Task: estimate the ML-DFT (r2SCAN) result for O and Al on each other's sites in LaAlO3 [Imma] (charge: 0).
Answer: formation energy of a pair of neighbouring anti-site defects 11.57 eV

Task: estimate the ML-DFT (r2SCAN) result for Sb and Zn on each other's sites in Zn4Sb3 [Cm] (charge: 0).
Answer: formation energy of a pair of neighbouring anti-site defects 1.45 eV

Task: estimate the ML-DFT (r2SCAN) result for the Ba_Cu + Cu_Ba antisite pair in Cu4SrBa3 [P3m1] (charge: 0).
Answer: formation energy of a pair of neighbouring anti-site defects 2.44 eV

Q: What does ML-DFT (r2SCAN) give for the Cu_In + In_Cu antisite pair in InCu2Zr2 [P42/mnm] (charge: 0)?
A: The formation energy of a pair of neighbouring anti-site defects is 1.68 eV.

Q: What does ML-DFT (r2SCAN) give for the Ga_Ir + Ir_Ga antisite pair in Ga4Ir [P3121] (charge: 0)?
A: The formation energy of a pair of neighbouring anti-site defects is 2.15 eV.

Task: estimate the ML-DFT (r2SCAN) result for Nb and Hf on each other's sites in Hf3NbAl8 [R3m] (charge: 0).
Answer: formation energy of a pair of neighbouring anti-site defects 0.17 eV

Task: estimate the ML-DFT (r2SCAN) result for the Co_Sn + Sn_Co antisite pair in Sn2Ni4Co2Ge3 [Pm] (charge: 0).
Answer: formation energy of a pair of neighbouring anti-site defects 1.84 eV

Task: estimate the ML-DFT (r2SCAN) result for the Hf_Fe + Fe_Hf antisite pair in FeHfAs [P4/nmm] (charge: 0).
Answer: formation energy of a pair of neighbouring anti-site defects 2.26 eV

Task: estimate the ML-r2SCAN+rVV10 result for S and Sc on each other's sites in YMgScS4 [Imma] (charge: 0).
Answer: formation energy of a pair of neighbouring anti-site defects 6.46 eV

Q: What does ML-r2SCAN+rVV10 give for the Sb_Te + Te_Sb antisite pair in Sc4GeSb2Te [I-42m] (charge: 0)?
A: The formation energy of a pair of neighbouring anti-site defects is -0.06 eV.

Q: What does ML-DFT (r2SCAN) give for the Li_Sn + Sn_Li antisite pair in SnLi3S4 [I-42m] (charge: 0)?
A: The formation energy of a pair of neighbouring anti-site defects is 1.68 eV.

Q: What does ML-DFT (r2SCAN) give for the Rh_Sn + Sn_Rh antisite pair in SnRhMn [P-62c] (charge: 0)?
A: The formation energy of a pair of neighbouring anti-site defects is 1.73 eV.

Task: estimate the ML-DFT (r2SCAN) result for the Cd_Mg + Mg_Cd antisite pair in CdMgSe2 [R3m] (charge: 0).
Answer: formation energy of a pair of neighbouring anti-site defects -0.03 eV

Task: estimate the ML-DFT (r2SCAN) result for the Pt_Ru + Ru_Pt antisite pair in PtRu3O8 [Immm] (charge: 0).
Answer: formation energy of a pair of neighbouring anti-site defects 0.09 eV

Task: estimate the ML-DFT (r2SCAN) result for the Ti_Mn + Mn_Ti antisite pair in MnTi6Ge [Pm-3] (charge: 0).
Answer: formation energy of a pair of neighbouring anti-site defects 0.19 eV

Q: What does ML-DFT (r2SCAN) give for Ag and Pd on each other's sites in Y6Pd2Ag [Immm] (charge: 0)?
A: The formation energy of a pair of neighbouring anti-site defects is 0.39 eV.